{"formula": "AuNi16Mg3Ce4", "sg": "No. 216", "xc": "ML-r2SCAN", "ΔEf [eV atom⁻¹]": -0.3}